These calculated values have been blurred a little, so none is exact

approximate HSE06 run on rutile TiO2 (P42/mnm), complex of F on the O sublattice and an empty O lattice site at nearest-neighbour separation (remark: sensitive to the host's soft mode) finished: energy gain upon F_O(0) + v_O(+1) → F_O–v_O(+1) = 0.17 eV
approximate HSE06 run on zinc-blende GaAs, nearest-neighbour configuration of As on the Ga sublattice and a single Ga atom replacing As finished: charge-conserving binding energy for As_Ga(+1) + Ga_As(-1) → As_Ga–Ga_As(0) = 2.55 eV
approximate HSE06 run on m-ZrO2, Ge on Zr's site next to Ti on Zr's site finished: energy lowering upon pairing, Ge_Zr(-2) + Ti_Zr(0) → Ge_Zr–Ti_Zr(-2) = -0.12 eV
approximate HSE06 run on tetragonal SrTiO3, Mg_Ti-Mg_Ti pair (remark: sensitive to the host's soft mode; the perfect host can distort, which the reference lacks) finished: binding energy (attraction positive) for Mg_Ti(-2) + Mg_Ti(-2) → Mg_Ti–Mg_Ti(-4) = -0.8 eV
approximate HSE06 run on zinc-blende InP, sulfur substituting for phosphorus next to silicon on the indium site finished: charge transition level (+2/+1) below the conduction band minimum = 0.12 eV
approximate HSE06 run on cubic In2O3, substitutional Ti on the In site in the first coordination shell of C at a site normally held by O (remark: C_O–Ti_In(+7) has rearranged away from the named sites; the host may rearrange around C_O–Ti_In(+7); C_O–Ti_In(+7) may not be converged; C_O(+6) may not be converged) finished: binding energy (positive if they attract) (C_O(+6) + Ti_In(+1) → C_O–Ti_In(+7)) = -1.32 eV
approximate r2SCAN run on bulk hexagonal BN, interstitial Fe [0], unpaired electrons: 2 finished: migration barrier (within the (0 0 1) plane) = 0.92 eV
approximate HSE06 run on wurtzite AlN (P63mc), Mg_Al-V_N complex finished: binding energy (positive if they attract) (Mg_Al(-1) + v_N(+1) → Mg_Al–v_N(0)) = 1.29 eV
approximate HSE06 run on monoclinic HfO2, complex of substitutional Sc on the Hf site and one Ba atom in place of a host Hf atom at nearest-neighbour separation (remark: the host may rearrange around Ba_Hf–Sc_Hf(0); the host may rearrange around Ba_Hf–Sc_Hf(-1)) finished: position of the 0/-1 level above the VBM = 0.19 eV
approximate r2SCAN run on zinc-blende AlAs, Ca_Al–V_Al complex with charge -4 (remark: The guest and the vacancy have formal charges of one sign, so they may repel, and be kept together only by the definition; In r2SCAN a form with the empty site further from the guest, or the host further rearranged, lies up to 0.1 eV below the lowest compact form; The r2SCAN search in 216 sites also met a path whose top is at only about 1.5 eV) finished: migration barrier (in all three dimensions) = 1.51 eV
approximate HSE06 run on wurtzite GaN, Cd on Ga's site next to Mn on Ga's site finished: 0/-1 level, VBM-referenced = 1.25 eV
approximate HSE06 run on germanium, nearest-neighbor pair of a Sb_Ge substitution and Ga replacing a Ge atom finished: binding energy of the 0 complex = 0.85 eV
approximate r2SCAN run on zinc-blende GaP, interstitial Si atom [+2] finished: migration barrier (in all three dimensions) = 0.52 eV
approximate HSE06 run on beta-Si3N4 (P63/m), first-neighbour pair formed by substitutional Al on the Si site and the Al-on-Si substitution finished: complex binding energy, Al_Si(-1) + Al_Si(-1) → Al_Si–Al_Si(-2) = -0.71 eV
approximate HSE06 run on cubic diamond (C), nearest-neighbour pair of a vacancy on the C sublattice and a single C vacancy finished: binding energy (positive if they attract) (v_C(-1) + v_C(0) → v_C–v_C(-1)) = 3.75 eV
approximate HSE06 run on B4 ZnO, single H interstitial adjacent to Cu at a site normally held by Zn finished: charge-conserving binding energy for Cu_Zn(0) + H_i(+1) → Cu_Zn–H_i(+1) = 0 eV
approximate HSE06 run on β-Ga2O3 (C2/m), Zr replacing a Ga atom paired with Zr in place of one Ga atom finished: binding energy (positive if they attract) (between neutral defects) = -0.76 eV
approximate HSE06 run on B1 MgO, nearest-neighbour pair of an empty O lattice site and a single Mg vacancy finished: ε(+1/0) above the valence band maximum = 0.73 eV
approximate HSE06 run on rhombohedral LaAlO3 (R-3c), complex of the Ca_La substitutional defect and Si on the Al sublattice at nearest-neighbour separation finished: fixed-charge binding energy (q = +1) = -0.16 eV
approximate HSE06 run on 4H-SiC, nearest-neighbor pair of a Si_C substitution and O substituting for C finished: charge-neutral pair binding energy = 1.12 eV
approximate r2SCAN run on Al2O3 (C2/m), fluorine migration by the interstitial mechanism, θ-phase, charge -1 finished: migration barrier (along [0 1 0]) = 0.5 eV
approximate HSE06 run on α-quartz SiO2, nearest-neighbor pair of magnesium on the silicon site and a hafnium atom occupying a silicon site (remark: the host may rearrange around Hf_Si–Mg_Si(0); the host may rearrange around Mg_Si(0)) finished: binding energy for all-neutral constituents = 1.58 eV
approximate HSE06 run on WS2 (P63/mmc), Se substituting S and migrating via a S vacancy in charge state 0, bulk 2H (remark: At the highest saddle the closed shell isn't the lowest electronic state; If the spin changes on the way, to 2 unpaired electrons, the barrier in r2SCAN could be as low as 3.18 eV; If the spin changes on the way, to 2 unpaired electrons, the barrier in HSE06 could be as low as 3.23 eV) finished: energy barrier for diffusion (excluding formation) (within the (0 0 1) plane) = 3.48 eV
approximate HSE06 run on Hf0.5Zr0.5O2 in hafnia's polar orthorhombic form, with Hf and Zr in alternate (001) planes, nearest-neighbor pair of a vacant Zr site and Si on the Hf site (remark: Si_Hf–v_Zr(-4) may not be converged; Si_Hf–v_Zr can rearrange into a lower defect; v_Zr can rearrange into a lower defect) finished: binding energy when E_F lies at mid-gap = 1.39 eV